RbNa4Si2Se6 (space group C2); ML-r2SCAN meta-GGA; ionic permittivity: 4.7
YCu2O4 (space group C2/c); ML-r2SCAN and HSE06; ionic permittivity: 5.8
Rb2SnAs2 (space group Ibam); ML-r2SCAN and r2SCAN+rVV10; ionic permittivity: 4.20
SnH3CPO3 (space group P21/c); ML-r2SCAN meta-GGA; ionic permittivity: 4.44
NpMgRa2O6 (space group Fm-3m); ML-r2SCAN meta-GGA; ionic permittivity: 11.4
MnLa4OS6 (space group P63mc); ML-r2SCAN and HSE06; ionic permittivity: 18.2
ZnNd2CaO5 (space group I4/mcm); ML-r2SCAN meta-GGA; ionic permittivity: 26.6
Pb2Mo2DyCs2O10 (space group P-1); ML-r2SCAN+U and HSE06; ionic permittivity: 9.7
AlCa2LiAs2Se (space group P2/m); ML-r2SCAN meta-GGA; ionic permittivity: 7.2
PtSr2O4 (space group Pbam); ML-r2SCAN meta-GGA; ionic permittivity: 6.7
CuP2F12 (space group Pbca); ML-r2SCAN+rVV10 and HSE06; ionic permittivity: 2.05
CuGeO3 (space group Amm2); ML-r2SCAN meta-GGA; ionic permittivity: 2.77